Machine-learning estimates (not simulated directly).

We ran ML-HSE06 + spin-orbit coupling on the In0.75Al0.25As0.5625P0.4375/Al0.0625Ga0.9375As0.4375Sb0.5625 heterojunction, pseudomorphic on InP(001) (remark: this method failed a lab check) and found that its hole barrier from the first layer into the second is -0.71 eV.
When monoclinic Ga2O3(100)/cubic Ge(100) is calculated with ML-r2SCAN+rVV10 with HSE06 band edges, the valence offset (film less substrate) is -3.76 eV.
We ran ML-r2SCAN+U on monoclinic NaCo2O4 in P21/m and found that its hole mass is 3.4 m_e.
When K2InPuO6 in I4/mmm is calculated with ML-DFT (r2SCAN), the hole mass is 2.99 m_e.
We ran ML-DFT (r2SCAN) on a hexagonal YRh2Ga3(10-11) slab in P6/mmm and found that its surface energy is 1.47 J/m².
We ran ML-DFT (r2SCAN) on the CaIn/a-SiO2 interface (remark: a learned potential made the glass) and found that its unrelaxed work of separation is 1.98 J/m².
When the (110) surface of Zr3N4 in Pnma (from the bulk band edges) is calculated with ML-hybrid DFT (HSE06), the ionization energy is 4.88 eV.
We ran ML-r2SCAN+rVV10 with HSE06 band edges on carbon incorporated on the arsenic sublattice in rhombohedral CdAlAsSe in R3m (remark: further charges may be stable) and found that its transition level above valence band (0/-1) is 0.05 eV.
We ran ML-r2SCAN+rVV10 on Pt(111) on MoO2(−101) (tugarinovite structure) (remark: this method failed a lab check) and found that its work of separation is 1.29 J/m².
We ran ML-r2SCAN+rVV10 on amorphous gallium aluminum tin oxide (Ga0.6Al0.32Sn0.08O1.54) (remark: a learned potential made the glass) and found that its formation energy is -2.35 eV/atom.
When rhombohedral Rb2Sr(SeO3)2 in R-3m is calculated with ML-hybrid DFT (HSE06), the predicted band gap is 5.91 eV.
We ran an ML model of the study of adsorption in HSE06+D4 (starting from r2SCAN's structures) on a tetragonal ZrVSc(001) slab in P4/nmm and found that its adsorption energy of H by HSE06+D4 is -1.00 eV.
We ran ML-r2SCAN with hybrid band edges on a-Al0.9Si0.1O1.55 deposited on Si (remark: a learned potential made the glass; this method failed a lab check) and found that its electron barrier is 1.62 eV.
We ran ML-r2SCAN and r2SCAN+rVV10 on orthorhombic AgAl3As2Te2 in Fmm2 and found that its electronic permittivity is 8.3.
We ran ML-DFT (r2SCAN) on a monoclinic KIn3Ag2GePtS8(210) slab in P21/c and found that its surface energy is 0.38 J/m².
We ran ML-r2SCAN+rVV10 on two-layer TiSe2 (remark: this method failed a lab check) and found that its work of separation is 0.329 J/m².
When orthorhombic C15H16FeO2 in Pbca (T/K = 300) is calculated with ML-r2SCAN+U, the isotopically pure lattice thermal conductivity is 1.50 W/(m K).
When monoclinic K3Tl3I2Cl2F2 in P21/m is calculated with ML-hybrid DFT (HSE06), the predicted band gap is 3.84 eV.
We ran ML-DFT (r2SCAN) on amorphous Fe83B7P10 (remark: a learned potential made the glass; the modulus is about 15% above a fully relaxed glass's) and found that its Young's modulus is 150 GPa.
When Y2C on 4H-SiC(0001) is calculated with ML-r2SCAN with HSE06 band edges (remark: this method failed a lab check), the electron barrier is 1.44 eV.
We ran ML-r2SCAN, quasi-harmonic to first order on Y3Hf6N8 in P-3m1 and found that its mean linear thermal expansion at 300 K by r2SCAN is 6.6 10⁻⁶/K.
When rhombohedral GdLa3(BO3)4 in R32 is calculated with ML-HSE06, on the structure from r2SCAN, the electronic permittivity is 3.21.
We ran ML-DFT (r2SCAN) on a neutral In vacancy in CaIn2 in Imma (In-rich) and found that its formation energy is 1.05 eV.
We ran ML-r2SCAN+rVV10 on Tl4BiF7 in C2/m and found that its hole mass is 2.49 m_e.